Approximate values: calculated results with some random noise added.

For diffusion of interstitial aluminum in rhombohedral lithium metatantalate (charge state +3), we find the approximate DFT (r2SCAN) energy barrier for migration within the (0 0 1) plane to be 2.43 eV.
The entry for diffusion of interstitial gallium in ordered ferroelectric Hf0.5Zr0.5O2 (charge state +1) records the approximate DFT (r2SCAN) migration energy barrier along the [1 0 0] direction as about 2.11 eV.
Note that the approximate hybrid DFT (HSE06) energy barrier for migration within the (0 0 1) plane for diffusion of interstitial antimony in tetragonal tin(II) oxide (charge state +1) is 0.62 eV.
Note on diffusion of interstitial fluorine in anatase titanium(IV) oxide (charge state -1): E_mig for 3D diffusion with approximate DFT (r2SCAN) is about 0.18 eV.
Method: approximate DFT (r2SCAN); property: migration energy barrier along the [1 0 0] direction; structure: diffusion of interstitial argon in polar orthorhombic hafnium(IV) oxide (charge state 0); value: about 1.7 eV.
